Machine-learning estimates, not calculations

ML-predicted r²SCAN+rVV10 run on WSi2(001) (I4/mmm) with a SrMg(110) (Pm-3m) overlayer finished: ideal work of separation = 2.42 J/m2
ML-predicted r²SCAN+rVV10 run on P4/mbm Hf3Ge2(100) on I4/mmm In(110) finished: ideal work of separation = 2.33 J/m2
ML-predicted r²SCAN+rVV10 run on SrGa4(112) (I4/mmm) with a NbRh3(100) (Pm-3m) overlayer finished: ideal work of separation = 3.63 J/m2
ML-predicted r²SCAN+rVV10 run on FeRh(110) (Pm-3m) with a Nb2B3(111) (Cmcm) overlayer finished: ideal work of separation = 3.84 J/m2
ML-predicted r²SCAN+rVV10 run on Fddd TiSi2(111) on P6/mmm YbSi2(10-11) finished: ideal work of separation = 1.65 J/m2
ML-predicted r²SCAN+rVV10 run on Sn(100) (I4_1/amd) with a PtCoO2(01-12) (R-3m) overlayer finished: ideal work of separation = 1.64 J/m2
ML-predicted r²SCAN+rVV10 run on Bi2O2S(110) (Pnnm) with a Nb3Sn(111) (Pm-3n) overlayer (remark: this method failed a lab check: work of separation) finished: ideal work of separation = 2.76 J/m2
ML-predicted r²SCAN+rVV10 run on Pnma IrSi(010) on P63/mmc Mg(10-10) finished: ideal work of separation = 2.86 J/m2